Sr₂V₃Cr₃N₁₀ (space group Pmm2), (211) face | ML-r²SCAN | work function: 3.96 eV
P21/c As2Se3(010) on R-3m Sb2Te2Se(0001), fit 2 | ML-r²SCAN+rVV10 with HSE06 band edges | VBM of the film relative to the substrate: -0.85 eV